Estimates, from a fitted model

# ML-estimated band gap [eV]; ML-estimated Debye temperature θ_D [K]; ML-estimated heat of formation [eV per atom]; ML-estimated incompressibility [GPa]
Li2.91Na0.09ScB2O6: 6.41 630 -2.88 82
SrCa2W4O15: 4.38 320 -2.69 82
Ru2WO6: 0.70 480 -1.50 257
Be0.54Zn0.46Se: 3.77 340 -0.90 76
tetragonal RbInTe2 (I-42d, No. 122): 1.88 140 -0.80 17.2
P-3m1 Sr3Ta2CdO9: 4.36 360 -3.07 139
Li13Ge3IrS16: 2.30 330 -1.10 39.8
R-3m NaYb0.92Nd0.08Se2: 1.88 220 -1.80 46.1
In2Te2.94Se0.06: 1.03 160 -0.45 24.4
In0.75Ga0.25PS4: 3.23 230 -0.52 23.9
Ge0.9Si0.1NiW0.028O3: 3.84 570 -1.77 177
Ce3CdP5: 0.61 290 -1.24 78
orthorhombic Si0.75Ge0.25S2 (Ibam, No. 72): 3.30 260 -0.75 18.9
Tl2CuSbS3: 1.34 160 -0.35 26.0
Ga3Si0.75Sn0.25Ag3Se8: 2.00 200 -0.53 42.5
Ba0.75Sr2.25Bi1.06Cl0.97O0.05: 0.47 180 -1.49 29.5
In28.8Ga3.2Ir6S21: 1.42 230 -0.58 63
SrGeOS1.95Mo0.05: 2.86 280 -1.75 41.8
Cr0.06Bi1.94Te3: 0.16 160 -0.17 33.9
Si0.06Ge0.94I2: 2.29 130 -0.27 19.0
orthorhombic KCuP0.71Sb0.29O4 (Pnma, No. 62): 2.60 380 -1.98 61
SrSe2: 1.76 230 -1.54 47.0
hexagonal BaNdZn3FeO7 (P63mc, No. 186): 2.49 370 -2.36 120
ScCd2S2: 1.75 270 -1.19 63
KSmTa2S7: 1.38 210 -1.46 34.0
Ge0.06Ba0.94Se: 3.01 200 -2.20 41.3
CsScS2O8: 6.01 340 -2.30 28.2
SnH5CI2.76Br0.24N2: 1.60 150 -0.30 9.9
K4Li2Mn4SnO13: 1.97 430 -2.02 77
NaYbP2S5.4O0.6: 1.97 240 -1.18 32.2
LaPO2F: 4.47 370 -3.41 79
tetragonal Lu0.3Dy0.7VO4 (I41/amd, No. 141): 3.64 410 -3.16 134